{"formula": "Sb2Te", "sg": "P-3m1", "xc": "ML-r²SCAN+rVV10", "vibrational free energy (600 K) [meV/atom]": -246}
{"formula": "CoNd2PbS5", "sg": "Pmmn", "xc": "ML-r2SCAN meta-GGA", "vibrational free energy (600 K) [meV/atom]": -163}
{"formula": "K2CuAgO2S2", "sg": "C2", "xc": "ML-r²SCAN+rVV10", "vibrational free energy (600 K) [meV/atom]": -142}
{"formula": "Ba2Si3O8", "sg": "C2/m", "xc": "ML-r2SCAN meta-GGA", "vibrational free energy (600 K) [meV/atom]": -24}